These calculated values have been blurred a little, so none is exact

Formula; Space group; Case; Functional; Remark; Result
wurtzite ZnO; P6_3mc, no. 186; Sn-Ag pair (Sn_{Zn}–Ag_{Zn}); approximate HSE06; at or just beyond a band edge in HSE06; trap level Et − Ev (+/0) 2.8 eV
2H-WSe2; -; vacancy-vacancy pair (V_{W}–V_{Se}); approximate HSE06; a lower state of v_Se–v_W(-1) may be missing; trap level Et − Ev (0/−) 0.21 eV
ordered Hf0.5Zr0.5O2; Pc, no. 7; La-F pair (La_{Hf}–F_{O}), an ordered alloy; approximate HSE06; the host may rearrange around F_O–La_Hf(+2); trap level Et − Ev (2+/+) 0.71 eV
ferroelectric orthorhombic HfO2; -; O-F pair (O_{i}–F_{O}); approximate HSE06; "F_O–O_i(-1) has rearranged away from the named sites; the host may rearrange around F_O–O_i(-3)"; trap level Et − Ev (−/3−) 5.38 eV